Rough figures, taken from calculations and perturbed at random

[approximate HSE06] rutile GeO2 (P4_2/mnm, tetragonal), interstitial magnesium diffusion, 2+ charge state: migration energy along [0 0 1] = 0.32 eV
[approximate r2SCAN] cuprite Cu2O (Pn-3m, cubic), interstitial nickel diffusion, 1+ charge state, unpaired electrons: 1: energy barrier for three-dimensional migration = 0.52 eV
[approximate HSE06] bulk 2H-WS2 (P6_3/mmc, hexagonal), interstitial palladium diffusion, neutral charge state: 2D migration barrier in the (0 0 1) plane = 0.47 eV
[approximate HSE06] fluorite-type CaF2 (Fm-3m, cubic), interstitial titanium diffusion, 2+ charge state, unpaired electrons: 2: energy barrier for three-dimensional migration = 3.51 eV
[approximate r2SCAN] Al2O3 (R-3c), Ta migration by the interstitial mechanism, corundum, charge +5 (remark: 1 of the search's elastic bands or relaxations gave no result, which could hide a lower path; In r2SCAN a form with the displaced host atom further from the guest, or the host further rearranged, lies up to 0.3 eV below the lowest compact form): migration energy along [0 0 1] = 5.03 eV
[approximate r2SCAN] Mo, molybdenum-vacancy-assisted migration of molybdenum-site titanium: energy barrier for three-dimensional migration = 1.2 eV
[approximate HSE06] SiC (F-43m), O migration by the interstitial mechanism, 3C, charge 0 (remark: r2SCAN's barrier changed by +0.33 eV from the smaller supercell to the larger, so it may not be converged in the cell's size): energy barrier for three-dimensional migration = 3.02 eV
[approximate HSE06] hexagonal BN (P6_3/mmc, hexagonal), interstitial bromine diffusion, 1- charge state: 2D migration barrier in the (0 0 1) plane = 0.56 eV
[approximate HSE06] ZnO, zinc-vacancy-assisted migration of zinc-site scandium, 1- charge state: 2D migration barrier in the (0 0 1) plane = 1.25 eV
[approximate r2SCAN] rhombohedral YOF (R-3m, rhombohedral), yttrium-vacancy-assisted migration of yttrium-site titanium, 2- charge state (remark: In r2SCAN the search met a form with two or more host atoms on other elements' sites, 2.3 eV under the path's top; The lowest form's or the saddle's largest moves, in the smaller cell and then in HSE06, add up to over 0.8 Å, so HSE06's value is less sure): 2D migration barrier in the (0 0 1) plane = 3.49 eV
[approximate HSE06] orthorhombic Si2N2O (Cmc2_1, orthorhombic), interstitial lithium diffusion, 1+ charge state: migration energy along [0 0 1] = 0.45 eV
[approximate HSE06] ZrO2 (P21/c), Al migration by the vacancy mechanism, monoclinic, on Zr's site, paired with a vacancy of Zr, charge -5 (remark: The guest and the vacancy have formal charges of one sign, so they may repel, and be kept together only by the definition): migration energy along [0 0 1] = 2.28 eV